Estimated by a model fitted to DFT

Al(111) deposited on SrMg(100) by ML-predicted r²SCAN+rVV10 => W$_{sep}$ 1.49 J/m^2
Cmce Ga(001) on Fm-3m BaS(100) by ML-predicted r²SCAN+rVV10 (remark: this method failed a lab check: work of separation) => W$_{sep}$ 0.63 J/m^2
TaN(10$\bar{1}$0) (P$\bar{6}$m2) deposited on Ir(100) by ML-predicted r²SCAN+rVV10 => W$_{sep}$ 3.09 J/m^2
LaPt$_{2}$(110) deposited on cubic TaN(100) by ML-predicted r²SCAN+rVV10 => W$_{sep}$ 2.15 J/m^2
Li(111) deposited on hexagonal MoS$_{2}$(0001) by ML-predicted r²SCAN+rVV10 (remark: this method failed a lab check: work of separation) => W$_{sep}$ 1.23 J/m^2
NdPt$_{2}$(110) deposited on LaZn(110) by ML-predicted r²SCAN+rVV10 => W$_{sep}$ 2.92 J/m^2
P63/mmc K3As(0001) on I41/amd YPO4(110) by ML-predicted r²SCAN+rVV10 => W$_{sep}$ 0.67 J/m^2
hexagonal YSi$_{2}$(10$\bar{1}$0) deposited on HfTe$_{3}$(001) by ML-predicted r²SCAN+rVV10 => W$_{sep}$ 0.52 J/m^2
P-31m Ta2N(10-10) on Fm-3m Rb2S(111) by ML-predicted r²SCAN+rVV10 (remark: this method failed a lab check: work of separation) => W$_{sep}$ 0.85 J/m^2
Fe$_{3}$O$_{4}$(100) deposited on ZrTe(10$\bar{1}$0) by ML-predicted r²SCAN+rVV10 => W$_{sep}$ 0.76 J/m^2
VN(100) deposited on Fe$_{3}$Al(100) by ML-predicted r²SCAN+rVV10 => W$_{sep}$ 4.88 J/m^2
PtSe$_{2}$(0001) deposited on Ca$_{2}$AsI(10$\bar{1}$1) by ML-predicted r²SCAN+rVV10 (remark: this method failed a lab check: work of separation) => W$_{sep}$ 0.38 J/m^2
MnIr(112) deposited on ScGe(001) by ML-predicted r²SCAN+rVV10 => W$_{sep}$ 3.47 J/m^2
Fm-3m Ir(111) on P63/mmc WB2(0001) by ML-predicted r²SCAN+rVV10 => W$_{sep}$ 6.08 J/m^2
NbC(100) deposited on MgB$_{4}$(101) by ML-predicted r²SCAN+rVV10 (remark: this method failed a lab check: work of separation) => W$_{sep}$ 2.19 J/m^2
Ta$_{5}$B$_{6}$(010) deposited on Hf(10$\bar{1}$1) by ML-predicted r²SCAN+rVV10 => W$_{sep}$ 5.37 J/m^2
BiFeO$_{3}$(11$\bar{2}$0) deposited on P(010) by ML-predicted r²SCAN+rVV10 => W$_{sep}$ 0.38 J/m^2
interface between Cd(0001) and caesium chloride-type RuSi(110) by ML-predicted r²SCAN+rVV10 (remark: this method has passed no lab check, and failed one on pairs that react) => W$_{sep}$ 1.56 J/m^2
Co$_{2}$FeAl(100) deposited on CaSO$_{4}$(001) by ML-predicted r²SCAN+rVV10 (remark: this method failed a lab check: work of separation) => W$_{sep}$ 0.6 J/m^2
Ta$_{2}$Te$_{3}$(20$\bar{1}$) deposited on Cr$_{3}$Si(100) by ML-predicted r²SCAN+rVV10 => W$_{sep}$ 1.36 J/m^2
TiTe$_{2}$(0001) deposited on MgSe(100) by ML-predicted r²SCAN+rVV10 (remark: this method failed a lab check: work of separation) => W$_{sep}$ 0.27 J/m^2
Ni$_{2}$Si(001) deposited on PbSe(110) by ML-predicted r²SCAN+rVV10 (remark: this method failed a lab check: work of separation) => W$_{sep}$ 1.53 J/m^2
I4/mmm Pt2Si(112) on Fm-3m ErAs(100) by ML-predicted r²SCAN+rVV10 => W$_{sep}$ 1.97 J/m^2
TaO$_{2}$(101) deposited on Fe$_{3}$Al$_{2}$Si$_{4}$(010) by ML-predicted r²SCAN+rVV10 => W$_{sep}$ 2.32 J/m^2
P4/mmm FeNi(001) on P21/m HfS3(001) by ML-predicted r²SCAN+rVV10 (remark: this method failed a lab check: work of separation) => W$_{sep}$ 2.6 J/m^2
Pm-3m TbZn(100) on Pmc21 AlInN2(100) [wurtzite (11-20)] by ML-predicted r²SCAN+rVV10 (remark: this method failed a lab check: work of separation) => W$_{sep}$ 3.08 J/m^2
Cu$_{2}$CdSnTe$_{4}$(001) deposited on ThSe$_{2}$(100) by ML-predicted r²SCAN+rVV10 => W$_{sep}$ 0.33 J/m^2
FeNi$_{3}$(111) deposited on Cr(100) by ML-predicted r²SCAN+rVV10 => W$_{sep}$ 4.07 J/m^2
R32 Ni3Se2(01-12) on I-42d CuInS2(101) by ML-predicted r²SCAN+rVV10 (remark: this method failed a lab check: work of separation) => W$_{sep}$ 0.73 J/m^2
ZrSiS(001) deposited on Al$_{4}$C$_{3}$(0001) by ML-predicted r²SCAN+rVV10 (remark: this method failed a lab check: work of separation) => W$_{sep}$ 0.47 J/m^2
TaB$_{2}$(10$\bar{1}$2) deposited on Y$_{2}$BiO$_{2}$(001) by ML-predicted r²SCAN+rVV10 => W$_{sep}$ 2.72 J/m^2
RuAl(110) deposited on LaSeF(0001) by ML-predicted r²SCAN+rVV10 (remark: this method failed a lab check: work of separation) => W$_{sep}$ 1.02 J/m^2